Estimates, from a fitted model

Columns: ML-estimated band gap energy [eV]; ML-estimated high-frequency dielectric constant
TmCdBiO4 (space group R-3m): 2.92 4.8
BiOBr0.7I0.3: 1.98 6.8
Cu0.68Tb0.0256Ga0.6144Ge0.35S2: 2.32 6.3
BiVO3: 0.88 6.8
RhBr3: 1.50 6.1
Rb0.92Cs0.08FeSe2: 0.95 5.5
ReNiCa2O6: 0.58 9
Ba2In0.97As0.03SbSe5: 1.92 7.5
Cd4Ge0.8Sn0.2S6Co0.005: 2.44 5.6
Ba3Sc2TeO5: 3.01 4.8
cubic Ba2GeSe3 (space group No. 225): 2.01 6.5
cubic Zn0.9Mg0.1Te (space group No. 216): 2.36 7.0
Lu1.96Gd0.04O3: 5.64 3.6
BO2: 6.29 2.2
B4Sb4Os: 1.05 14
monoclinic CdRb2P2O7 (space group No. 15): 5.37 2.6
Mg4K4Si19: 0.93 13
GdKGeS4: 3.29 5.0
PtCs2Se8: 1.47 7.0
ZnIn1.8Sb0.2S4: 2.52 6.2
CoAg2GeS4: 1.93 6.8
In0.31B0.69N: 3.54 4.9
Eu2S3: 1.69 7.9
Na4Hg(GeSe3)2: 2.20 5.2
Nd5Hg4CsTe12: 1.08 9
W3RuRb6O14: 2.06 3.2
Na2BaP4O12: 7.22 2.4
Si0.4Sn0.6: 0.62 17
Ho4TiN0.4S3.6O4: 1.21 5.8
AgIn3P2Se1.92Te0.08: 0.96 8
SnSe0.08S1.92: 2.10 6.9
Zr0.12Si2.88N4: 5.01 4.2